All values below are estimates from a machine-learned model of what the named method would give, not calculations or measurements. Some random noise has been added.

With the estimated r2SCAN+rVV10 functional, the film-substrate work of separation (including relaxation, with the impurity remaining on the surface where it is more stable) for Au (111)/WB (112) with Mn at 2.6 atoms per nm² between film and substrate (remark: this method has passed no lab check, and failed one on pairs that react) works out to about 2.8 J/m2.
Our estimated r2SCAN+rVV10 estimate of the relaxed work of adhesion for tetragonal zirconia-structured HfO2 (101) coated with TiAl (101), with F at a coverage of 0.43 ML at the boundary (remark: this method failed a lab check: a work of adhesion's change between two substrates) is 1.0 J/m2.
Note on RuO2 (100) covered first with F at 2/3 monolayer coverage and then with Pt (111) (remark: not checked against measurements): interfacial work of separation (both surfaces relaxed, impurity retained by the one that binds it more strongly) with estimated r2SCAN is 1.2 J/m2.
Property: relaxed adhesion energy (work per area to split the interface, minimized over which surface keeps the impurity); system: Ca (001) on B-terminated ZrB2 (0001) with Mn at 1.57 monolayer coverage between them (remark: not checked against measurements); estimated r2SCAN value: 2.3 J/m2.
The value we adopt for the estimated r2SCAN+rVV10 impurity-modified work of separation of CoAl (110) deposited over 0.10 ML of H on TiC (001) (remark: this method has passed no lab check, and failed one on pairs that react) is 2.29 J/m2.
Using estimated r2SCAN+rVV10, we find that the work of separation after relaxation for Na (110) on TiO2-terminated SrTiO3 (001) with 9.9 atoms of C per square nanometre trapped beneath the film (remark: this method failed a lab check: a work of adhesion's change between two substrates) is 0.4 J/m2.
The relaxed separation energy per unit area for an interface holding F at a dose of 1.5e14 cm^-2 between Al (001) and MgB2 (10-11) (remark: this method has passed no lab check, and failed one on pairs that react), according to estimated r2SCAN+rVV10, is about 2.2 J/m2.
